Estimates for ideal, clean interfaces

P6/mmm LaCu2(10-11) deposited on Pm-3m SrTl(110) was studied in ML-estimated r²SCAN+rVV10, where its work of separation equals 1.49 J/m².
Pm-3n Nb3Pt(100) deposited on Im-3m Mo(100) was studied in ML-estimated r²SCAN+rVV10, where its work of separation equals 4.95 J/m².